# ML estimates for real and hypothetical materials

GaInMg2 [No. 123] by ML-r²SCAN -> plasma frequency 9.3 eV
BaSnxTi1−xO3 (x = 0.5)/BaxSr1−xZrO3 (x = 0.5) heterojunction, (001) orientation, at the in-plane lattice constant of Ba0.5Sr0.5Hf0.25Sn0.75O3 by an ML model of a dielectric-dependent hybrid with spin–orbit coupling (remark: this method failed a lab check) -> hole barrier from the first layer into the second 0.3 eV
a-Dy0.8La0.2O1.5/4H-SiC stack by ML-r2SCAN with hybrid band edges (remark: a learned potential made the glass; this method failed a lab check; 4f levels left out) -> electron barrier -0.2 eV
Ca contact to 3C-SiC(100) by ML-r2SCAN with HSE06 band edges (remark: this method failed a lab check) -> electron barrier 0.5 eV
Nb3BaO8 [No. 38] by ML-HSE06 -> estimated band gap 0.0 eV
AlAs1−xPx (x = 0.8125)/InP heterojunction, (001) orientation, at the in-plane lattice constant of AlP by ML-HSE06 with spin–orbit coupling (remark: this method failed a lab check) -> hole barrier from the first layer into the second -0.8 eV
amorphous Y50Hf50 oxynitride with 11% N by ML-r2SCAN with HSE06's shift (remark: a learned potential made the glass; this method failed a lab check) -> estimated Tauc gap 4.2 eV
Al alloyed with F (T = 500 K) by ML-r²SCAN -> free energy of segregation to grain boundaries -0.8 eV
a-SiO2/a-HfO2 interface with Ho–Zr oxide interlayer (cation ratio 50:50) by ML-r²SCAN (remark: a learned potential made the glass; this method failed a lab check; the HfO2 is largely crystalline) -> threshold shift -0.21 V
a-HfO2 with a crystalline HfNbC2 metal gate by ML-r²SCAN (remark: a learned potential made the glass; this method failed a lab check) -> effective work function 4.0 eV
Na10Li20Sn12O27 [I-4] by ML-r²SCAN -> electronic permittivity by r2SCAN 4.2
FeAuBe2 [Fm-3m], (331) surface by ML-r²SCAN -> adsorption energy of CO by r2SCAN -1.8 eV